Estimates, from a fitted model

# ML-estimated band gap [eV]; ML-estimated volume per atom [Å³ per atom]; ML-estimated melting point [kelvin]; ML-estimated bulk modulus [GPa]
LiRhS2 1.09 15.62 1400 77
BaSbSe3 1.38 30.2 1100 28
Zr0.92Sc0.08O1.97 5.37 11.46 2500 190
Mg0.21Co0.79O 2.94 9.64 2000 170
RbPb2I5 2.47 40.7 710 12
Bi0.21Sb1.79Te3 0.22 32.1 850 38
Fe0.92Co0.08ZrN2 1.04 11.14 2100 210
Cs2RuCl6 1.66 29.6 750 12
K3Nb2VSe11 1.19 27.5 910 20
Mg0.8Hg0.2PSe3 2.25 24.6 980 30
Al0.72Mn0.28N 3.12 10.52 2100 190
Cd2HfO4 3.41 12.68 1900 160
Cu2BaGeTe4 0.85 29.6 1100 36
Cd2BiV0.85P0.15O6 (Cmc21) 2.86 13.93 1200 90
Rb2Gd2Ge3O10 4.73 15.91 1500 72
MgZn2S3 4.05 20.6 1700 69